CoSb2S4 in I-4 was studied in ML-r²SCAN and PBEsol+U, where its max. thickness-shear k² equals 3.0 %. B4As3P in Pmm2 was studied in ML-r²SCAN+rVV10 and r²SCAN, where its max. thickness-shear k² equals 0.4 %. Within ML-r²SCAN+U and HSE06, Sr2Cr15Cu3O40 in P2 is found to have a max. thickness-shear k² of 1.2 %. Within ML-r2SCAN, MgHgZn2S4 in I-42m is found to have a max. thickness-shear k² of 3.3 %. Within ML-r²SCAN+rVV10 and r²SCAN, bismuth tellurochloride in P63mc is found to have a max. thickness-shear k² of 1.5 %. Ac2Ge2O7 in P41212 was studied in ML-r²SCAN and HSE06, where its max. thickness-shear k² equals 0.0 %. BaZn3S4 in Pmn21 was studied in ML-r2SCAN, where its max. thickness-shear k² equals 1.1 %. Within ML-r2SCAN, CoScCF2 in P3m1 is found to have a max. thickness-shear k² of 2.6 %.